Crystal  Symmetry  System  Theory  Remark  E_form (EF at midgap) [eV]
InSiTe₃  C2/m, No. 12  Sb(Te) defect, optimal growth conditions for forming the defect  ML-r2SCAN+rVV10 with HSE06 band edges  further charges may be stable  1.0